# Approximate values from a learned model for materials that may not exist (not calculations)

RhPb on β-Ga2O3(-201) by ML-r2SCAN with HSE06 band edges (remark: this method failed a lab check) => barrier height Φ_Bp 3.48 eV
PdBi2 contact on GaN (000-1) by ML-r2SCAN with HSE06 band edges (remark: this method failed a lab check) => barrier height Φ_Bp 1.32 eV
Pd3B contact on AlN (0001) by ML-r2SCAN with HSE06 band edges (remark: this method failed a lab check) => barrier height Φ_Bp 2.84 eV
Ta3Au contact on ZnTe (110) by ML-r2SCAN with HSE06 band edges (remark: this method failed a lab check) => barrier height Φ_Bp 0.95 eV
Ni3B on Si(110), with segregated In by ML-r2SCAN with HSE06 band edges (remark: this method failed a lab check) => barrier height Φ_Bp 0.58 eV
BaGe contact on Si (110), with interfacial O by ML-r2SCAN with HSE06 band edges (remark: this method failed a lab check) => barrier height Φ_Bp 0.48 eV
TaRu contact on InGaP2 (110) by ML-r2SCAN with HSE06 band edges (remark: this method failed a lab check) => barrier height Φ_Bp 0.96 eV
Zr3Ir contact on ZnO (000-1) by ML-r2SCAN with HSE06 band edges (remark: this method failed a lab check) => barrier height Φ_Bp 2.55 eV